Neural-network predictions for real and hypothetical materials (not first-principles results).

NiTe2–1L MoTe2 interface
functional: ML-r2SCAN+rVV10
unrelaxed work of separation: 0.31 J/m²

NiSi2(111)–1L MoS2 interface
functional: ML-r2SCAN+rVV10
unrelaxed work of separation: 0.37 J/m²